Learned estimates of DFT results for known or invented materials (not first-principles results)

amorphous Fe64N32Pt4 / ML-DFT-r2SCAN (remark: a learned potential made the glass; the modulus is about 15% above a fully relaxed glass's) / E: 145 GPa
monolayer phosphorene on Bi(0001) / ML-r²SCAN+rVV10 with HSE06 band edges (remark: this method failed a lab check) / E_c − E_F at the interface: 0.48 eV